Estimates, from a fitted model

ML-estimated formation enthalpy [eV/atom]:
Cl2 H4 S2 Sr1: -1.1
Hf2 Mg1 O5: -3.7
Ag1 Te2 (space group #58): -0.05
F6 Li3 Sc1: -3.6
lithium tetrahydridogallate: -0.14
F4 Fe1 Tl2: -2.1
LiH₂CO₃: -1.4
IrI3: -0.22